AlAs0.4375P0.5625/AlP0.9375Sb0.0625 heterostructure (substrate: GaAs(001)); ML-HSE06 + SOC (remark: this method failed a lab check); valence band offset Ev(first layer) − Ev(second layer) -0.09 eV
Ti2HfO6 (Fddd, orthorhombic), neutral O-site vacancy, O-rich conditions; ML-r²SCAN+rVV10; formation energy E_f 5.49 eV
Ba3Ca2Mg4Cr12Sn2 (C2/m); ML-r²SCAN; bulk modulus B 39.0 GPa
antimony in silver at 750 K; ML-r²SCAN; GB segregation free energy -0.15 eV
TiLaKS4 (P21/m, monoclinic), Ti diffusion via vacancies, ion charge: 2, path: the easiest; ML-HSE06 on a learned potential's paths; activation energy for migration 1.06 eV
Ga(010) on TiSi(210) (FeB structure); ML-r²SCAN+rVV10 (remark: this method failed a lab check); W_sep 2.08 J m-2
Tl2BeCuN6O12 (P-1, triclinic); ML-r²SCAN+U; predicted Eg 1.81 eV
C17H14O6S (P-1, triclinic); ML-r²SCAN; CBM effective mass 7.7 m0
Sc6Sn2N (Fm-3m), (211) surface; ML-r²SCAN; γ_surf 1.32 J m-2
I4/mmm In(101) on Pm-3m TmMg(100); ML-r²SCAN+rVV10 (remark: this method failed a lab check); W_sep 2.36 J m-2
polar orthorhombic hafnia-structured ZrO2(210)/Sn(100) interface; ML-r²SCAN+rVV10 with HSE06 band edges; n-type Schottky barrier height 1.83 eV
R-3m Bi2Se3(0001)/Pna21 CdP2(100) heterojunction; ML-r²SCAN+rVV10 with HSE06 band edges; valence band offset Ev(film) − Ev(substrate) -0.64 eV